Properties predicted by machine learning for possibly hypothetical materials:

Task: estimate the ML-r2SCAN+rVV10 result for La3HgBa4Te8 (R-3m).
Answer: daylight transmission at 10 nm thickness 78.4 %

Q: What does ML-r2SCAN+rVV10 give for the interface between Ni(111) and Ta2C(0001) (anti-CdI2 type) (remark: this method failed a lab check)?
A: The work of adhesion (capped at twice the metal surface energy) is 4.91 J/m2.

Q: What does ML-r²SCAN give for V4AlC2As (P-6m2)?
A: The Poisson ratio is 0.219.

Task: estimate the ML-r2SCAN+rVV10 result for AlPa2O7 (C2/c).
Answer: net magnetic moment μ 0.073 μB/atom

Task: estimate the ML-r²SCAN result for Rh4LaBaSi2 (P-6m2).
Answer: resistivity × MFP, worst axis 53 ×10⁻¹⁶ Ω m²

Q: What does ML-r2SCAN+rVV10 shifted to the HSE06 gap give for BaAl2Cl8 (P2/c)?
A: The maximum theoretical PV efficiency for a 0.5-micrometer-thick absorber (direct absorption only) is 0.0 %.

Q: What does ML-r²SCAN give for FeCr4Y (F-43m)?
A: The E_coh per atom is 3.50 eV per atom.

Task: estimate the ML-r²SCAN result for Ge5Sn2Sb2 (Cmce).
Answer: optical reflectivity R at 450 nm 66.0 %

Task: estimate the ML-r²SCAN result for Zr2AlBeNa3O8 (P2_12_12).
Answer: ∂E_g/∂p 12 meV/GPa

Task: estimate the ML-r²SCAN result for the (100) surface of Ca4Ta2O9 (Pbcn).
Answer: energy of occupied surface states above the valence band maximum 0.432 eV

Task: estimate the ML-r²SCAN result for Ru4MgCr10O20 (I4/m) (at 300 K).
Answer: phonon thermal diffusivity 5.3 mm²/s

Q: What does ML-r²SCAN give for Ho3GdS6 (P2_1/m)?
A: The vibrational free energy F_vib at T = 600 K is -146 meV atom⁻¹.